Estimates, from a fitted model

# ML-estimated fundamental band gap [electronvolts]; ML-estimated bulk modulus K [gigapascals]; ML-estimated static dielectric constant; ML-estimated thermal conductivity [W m⁻¹ K⁻¹]
S3Fe(CN)6: 3.85, 16.3, 4.35, 2.7
V2Fe2O7: 0.94, 141, 21.7, 4.7
In$_{1.04}$Ga$_{0.96}$HgSe$_{4}$: 1.71, 36.3, 12.7, 1.0
Cs1 K5 Te3: 2.66, 13.5, 6.1, 1.3
Gd1 I1 O4: 4.21, 83, 12.4, 1.8
C$_{2}$H$_{6}$LiO$_{12}$P$_{3}$Sn$_{4}$: 3.94, 25.3, 11.0, 1.3
Ga1 Na1 Ni1 O3: 3.10, 104, 9.3, 4.6
Cs2 I6 Se1: 1.30, 12.3, 9.0, 0.42
MgRh1.06Co0.94O4: 2.00, 179, 9.7, 6.8
P-3m1 Cs3Bi0.72Sb1.28Br9: 2.42, 13.6, 13.7, 0.25
Co1 Ga1 Sm3 Te7: 0.46, 45.5, 19.1, 0.80
CeMg2V0.3Ti0.7O6: 2.81, 145, 21.5, 2.9
O3 Pr1 Y1: 5.32, 149, 23.2, 2.4
YSiN6: 4.18, 76, 7.8, 6.1
NaSn3P3: 1.42, 34.2, 18.5, 2.2
Ce$_{0.25}$Gd$_{0.75}$V$_{2}$BiO$_{8}$: 2.61, 106, 21.4, 1.9